LaAgO2 (space group R-3m) | ML-r2SCAN+U and HSE06 | maximum polar LO phonon wavenumber: 609 cm⁻¹
Fr2B2Cl7F (space group P-1) | ML-r2SCAN+rVV10 | energy separation between the two lowest conduction bands: 0.45 eV
InGaS3 (space group Cmc21), Rh on In's site | ML-r2SCAN+rVV10 with HSE06 band edges (remark: further charges may be stable) | charge-state transition level (0/+) under the CBM: 2.34 eV
CrMo2Nb (space group F-43m) | ML-r2SCAN | reflectivity at 633 nm: 60.8 %
Au5Zn (space group Cmmm) | ML-r2SCAN | smallest eigenvalue of the unscreened plasma frequency tensor: 7.50 eV
PuLiCl5 (space group C2/c) | ML-r2SCAN+rVV10 | separation of the two highest valence bands in the VBM spin channel: 0.050 eV
Zn2CuSiBi6Pd2 (space group Pma2) | ML-r2SCAN+rVV10 | quasi-static Q_LSPR (−ε_1/ε_2) at 633 nm: 0.34
film of TiN(001) on Bi2O3(−101) | ML-r2SCAN+rVV10 (remark: this method failed a lab check) | min(W_sep, 2γ_metal): 0.98 J/m2
Gd3GeRuSe (space group P1) | ML-r2SCAN | saturation magnetisation μ_0M_s: 1.553 T
Ba3Lu2O5F2 (space group I4/mmm) | ML-HSE06 | n_max − n_min: 0.030
SrSb2O6(10-12) [P-31m]/Si(111) [Fd-3m] interface | ML-r2SCAN+rVV10 | interface dipole potential step ΔV: -0.21 eV
In2CaSr2P4 (space group C2/m), 300 K | ML-r2SCAN+rVV10 | median phonon MFP for thermal transport: 21.3 nm
Ag2PtLa8 (space group C2/m) | ML-r2SCAN | absorptive part of the interband relative permittivity at 1.25 eV: 39.8
Al0.625Ga0.375P0.3125Sb0.6875/InAs1−xPx (x = 0.75) interface (substrate: InP(001)) | ML-HSE06 + SOC | predicted band gap E_g of the first layer: 1.30 eV
Ni4Rh5Ag2 (space group C2/m) | ML-r2SCAN | reflectivity at 550 nm: 70.5 %
ZnPt4Sr5 (space group Pccm) | ML-r2SCAN | absorptive part of the interband relative permittivity at 1.25 eV: 19.0